Estimates for ideal, clean interfaces

HfB12(110) on a CoSi2(110) substrate
functional: ML-predicted r2SCAN+rVV10
work of separation W_sep: 4.22 J/m2

CdTe(110) on a GeSe(100) substrate
functional: ML-predicted r2SCAN+rVV10
work of separation W_sep: 0.27 J/m2

P-3m1 ZrTe2(0001) on P4/mcc NbTe4(100)
functional: ML-predicted r2SCAN+rVV10
work of separation W_sep: 0.29 J/m2

LiPb(11-20) on a Re(10-11) substrate
functional: ML-predicted r2SCAN+rVV10
work of separation W_sep: 2.45 J/m2